ML estimates for real and hypothetical materials (not first-principles results).

With an ML model of the study of a defect (r²SCAN, against HSE06's band edges), we obtain for the H$_{\mathrm{i}}$ defect in As$_{2}$BeSi (#26) (remark: further charges may be stable) a formation energy of the defect with the Fermi level at mid-gap, under growth conditions that favour it of 2.0 eV.
Calculations on interstitial As in As2O3 (P21/c) with ML-DD-RSH-CAM (remark: further charges may be stable) yield an E(+/0) - E$_{VBM}$ of 3.3 eV.
With ML-r²SCAN with HSE06 band edges, we obtain for the Si(110)/PtPb$_{4}$ interface, with segregated O (remark: this method failed a lab check) an n-SBH of 0.7 eV.
Calculations on Al$_{2}$O$_{5}$ (#63) with ML-r²SCAN+rVV10 yield a formation enthalpy of -2.1 eV/atom.
Calculations on Cl$_{2}$In$_{2}$O$_{5}$Ra$_{3}$ (#139) with ML-HSE yield an estimated bandgap of 2.6 eV.
Calculations on C$_{8}$H$_{5}$BrO$_{3}$ (#14) with ML-HSE yield an estimated bandgap of 3.4 eV.
Calculations on BaIr$_{2}$P$_{2}$ (#15) with ML-r²SCAN yield a bulk modulus K of 128 GPa.
With ML-r²SCAN, we obtain for Ge$_{5}$SeY$_{8}$ (#82) a bulk modulus K of 70 GPa.
Calculations on amorphous Ge–As–Se (37 at.% Ge, 23 at.% As and 40 at.% Se) with an ML model of a learned potential yield a density ρ of 4.6 g/cc.
Calculations on P63/m PrBr3(10-10) on P-3m1 CaZn2As2(0001) with ML-r²SCAN+rVV10 with HSE06 band edges (remark: 4f levels left out) yield a ΔE$_{v}$ (film relative to the substrate) of -3.5 eV.
With ML-r²SCAN, we obtain for the (031) CaGa$_{2}$Si$_{4}$ surface (#70) an E$_{vac}$ − E$_{F}$ of 4.2 eV.
With ML-HSE, we obtain for the (001) Mg$_{8}$S$_{3}$Se$_{6}$Te$_{3}$Zn$_{4}$ surface (#25) (from the bulk band edges) an IP of 6.3 eV.
With ML-r²SCAN, we obtain for a dilute In solute in Zn (Fm-3m) a solution energy E$_{sol}$ (elemental solute reference) of 0.5 eV.
With ML-r²SCAN, we obtain for the (30$\bar{1}$) Li$_{6}$Pd$_{5}$Sn surface (#12) an E$_{vac}$ − E$_{F}$ of 3.7 eV.
With ML-r²SCAN, we obtain for Cu9Au2Hg2SnSb2 (Cmmm) a formation enthalpy of 0.1 eV/atom.
With ML-r²SCAN+U+rVV10, we obtain for Cs4Th4Ta2Bi2IrO20 (Pmm2) a bulk modulus K of 84 GPa.
Calculations on amorphous SiO$_{2}$/HfO$_{2}$ with a mixed-oxide dipole layer (50% Sr, 50% Y) with ML-r²SCAN (remark: a learned potential made the glass; this method failed a lab check; the HfO2 is largely crystalline) yield a threshold voltage shift of -0.84 V.
Calculations on amorphous HfNbBaO$_{x}$ (Hf:Nb:Ba = 82:11:7) with ML-r²SCAN with HSE06's shift (remark: a learned potential made the glass; this method failed a lab check) yield an estimated E$_{Tauc}$ of 4.6 eV.
Calculations on Ca$_{2}$Na$_{2}$O$_{10}$Ta$_{3}$ (#139) with ML-r²SCAN yield a formation enthalpy of -3.0 eV/atom.
With ML-r²SCAN, we obtain for the (105) surface of V7Si (I4/mmm) an E$_{vac}$ − E$_{F}$ of 4.0 eV.
Calculations on the (113) Au$_{4}$Ga$_{3}$Mg$_{2}$ surface (#12) with ML-r²SCAN yield an E$_{vac}$ − E$_{F}$ of 4.3 eV.
Calculations on amorphous Mg$_{0.58}$Bi$_{0.42}$O$_{x}$ with ML-r²SCAN+rVV10 (remark: a learned potential made the glass) yield an energy of formation ΔE$_{f}$ of -2.1 eV/atom.
With ML-r²SCAN, we obtain for Li2Cu2BAs2 (I4/mmm) an estimated bandgap of 0.0 eV.
With ML-HSE, we obtain for AuInO$_{3}$ (#74) an estimated bandgap of 2.5 eV.